Predictions of a model fitted to DFT for real and hypothetical materials (not first-principles results):

When P213 RuSi (100) deposited on I-4 ZnGa2Te4 (100) is calculated with ML-r2SCAN+rVV10 (remark: this method failed a lab check), the W_sep is 1.2 J/m^2.
We ran ML-r2SCAN+rVV10 on bilayer LuSCl (remark: this method failed a lab check) and found that its work of separation W_sep is 0.22 J/m^2.
When Y3Na3SeS8 (R-3m) is calculated with ML-DFT (r2SCAN), the electron band mass is 0.5 m_e.
When Ni20Mg3Ge6(1 1 1) surface (Fm-3m) is calculated with an ML model of the study of adsorption in HSE06 (starting from r2SCAN+rVV10's structures), the energy of adsorption of CO from the Heyd–Scuseria–Ernzerhof (HSE06) functional is -2.0 eV.
When the (100) surface of GeAsTe (C2/m) is calculated with ML-r2SCAN+rVV10, the specific surface energy is 0.2 J/m^2.
When Pt3SnAg3DyBa (P2/m) is calculated with ML-DFT (r2SCAN), the shear elastic modulus is 31 GPa.
We ran ML-r2SCAN+rVV10 on Fm-3m TaC (100) deposited on Pc Ag2ZnSiS4 (010) (remark: this method failed a lab check) and found that its W_sep is 0.8 J/m^2.
We ran ML-DFT (r2SCAN) on zinc-blende BeO(1 0 0) surface (from the bulk band edges) and found that its E_vac − E_VBM is 7.3 eV.